According to ML-HSE, Cs2HfTe3O12 (space group R-3m) has a predicted band gap of 3.48 eV.

According to ML-HSE, Li2Na2O6Os (space group P-31m) has a predicted band gap of 2.40 eV.

At the ML-HSEsol level, Hg3O6Sb2 (space group P-1) shows a predicted band gap of 2.32 eV.

At the ML-HSE level, Ca2CrO4 (space group P21/c) shows a predicted band gap of 3.30 eV.

According to ML-HSE, KBa4SiS4 (space group Pban) has a predicted band gap of 1.23 eV.

According to ML-HSE, K3Ni2O4 (space group Cmcm) has a predicted band gap of 2.40 eV.

At the ML-HSE level, CsKMgCl4 (space group P21/m) shows a predicted band gap of 6.35 eV.

According to ML-HSE, Zn6Cu12AgB36W17 (space group P-6m2) has a predicted band gap of 0.00 eV.

According to ML-HSE, Ca2GeS4 (space group Ama2) has a predicted band gap of 3.65 eV.

According to ML-HSE, AsGa3Ge5MgP4 (space group P21/c) has a predicted band gap of 0.99 eV.

At the ML-HSE level, K4PuHfPb2S8 (space group P2/m) shows a predicted band gap of 0.98 eV.

According to ML-HSE, TaNiSe3 (space group P21/m) has a predicted band gap of 0.00 eV.

At the ML-HSE level, O16PdZn7 (space group R-3) shows a predicted band gap of 3.06 eV.

At the ML-HSE level, K4O7Ta2 (space group P-1) shows a predicted band gap of 5.39 eV.

According to an ML model of an optimally tuned hybrid with spin-orbit coupling, F16O2S5Te5 (space group R-3m) has a predicted band gap of 5.58 eV.

According to ML-HSE, Ba4Ag2I5Br5 (space group R-3m) has a predicted band gap of 3.99 eV.

According to an ML model of an optimally tuned hybrid with spin-orbit coupling, CuInLiS4Tl (space group I-4) has a predicted band gap of 1.36 eV.

According to ML-HSE06+D3, AsIn2LiTe2 (space group I-4m2) has a predicted band gap of 1.38 eV.

At the ML-HSE level, C17H19In (space group P-1) shows a predicted band gap of 3.96 eV.

At the ML-GW (G0W0 from r2SCAN) level, Cu2O5Zr (space group P21/m) shows a predicted band gap of 0.98 eV.

According to ML-HSE, LaY5N6 (space group C2/m) has a predicted band gap of 0.94 eV.

At the ML-HSE level, RbNaMgP2O7 (space group I-4m2) shows a predicted band gap of 6.64 eV.

At the ML-HSE level, C4H6O4 (space group P21/c) shows a predicted band gap of 6.68 eV.

At the ML-HSE level, Ag2AlCuF6 (space group C2/m) shows a predicted band gap of 2.37 eV.